C5Li3NO5 (C2/c) | ML-r2SCAN+rVV10 | hole effective mass 6 m0
amorphous Ge37Sn7Se56 | ML-r2SCAN+rVV10 (remark: a learned potential made the glass) | formation energy -0.2 eV/atom
Mg0.6Hf0.4O1.4–4H-SiC interface | ML-r2SCAN with hybrid band edges (remark: a learned potential made the glass; this method failed a lab check) | conduction band offset (CBO, barrier for electrons) 0.5 eV
ErAu2 on AlGaAs2(001) | ML-r2SCAN with HSE06 band edges (remark: this method failed a lab check; 4f levels left out) | barrier height Φ_Bn 0.6 eV